Estimates for ideal, clean interfaces

Pm-3n Nb3Sn(110) on Fm-3m HfB12(110) by ML-r²SCAN+rVV10 → ideal work of separation (W_sep) 5.89 J/m²
Cr(110) coating on V-terminated A15-type V3Si(001) by ML-r²SCAN+rVV10 (remark: this method has passed no lab check, and failed one on pairs that react) → separation work 4.15 J/m²
K(110) coating on ζ-Fe2N-type V2C(110) by ML-r²SCAN+rVV10 (remark: this method has passed no lab check, and failed one on pairs that react) → separation work 1.02 J/m²
cubic CsPbBr3(110) deposited on cubic RuSi(110) by ML-r²SCAN+rVV10 → ideal work of separation (W_sep) 0.71 J/m²
hexagonal YGa2(0001) deposited on hexagonal Zr(0001) by ML-r²SCAN+rVV10 → ideal work of separation (W_sep) 3.13 J/m²
Fm-3m ThSe(100) on Pm-3m CsCl(110) by ML-r²SCAN+rVV10 (remark: this method failed a lab check: work of separation) → ideal work of separation (W_sep) 0.31 J/m²
orthorhombic BaTiO3(100) deposited on orthorhombic Sb2S3(101) by ML-r²SCAN+rVV10 → ideal work of separation (W_sep) 0.56 J/m²
cubic Mo3Si(110) deposited on cubic ScPt3(110) by ML-r²SCAN+rVV10 → ideal work of separation (W_sep) 5.45 J/m²